Predictions of a model fitted to DFT for known or invented materials (not first-principles results).

1. Sr3Zr3Sb2F24 [#160], temperature: 300 K: ML-r²SCAN phonon thermal diffusivity 0.32 mm²/s
2. CaMnEu2O6 [#105], temperature: 300 K: ML-r²SCAN+U phonon thermal diffusivity 1.3 mm²/s
3. PtSn2(BO3)2 [#15], temperature: 300 K: ML-r²SCAN+U+rVV10 phonon thermal diffusivity 1.5 mm²/s
4. Sm3CoAlS7 [P63], at 300 K: ML-r²SCAN phonon thermal diffusivity 0.7 mm²/s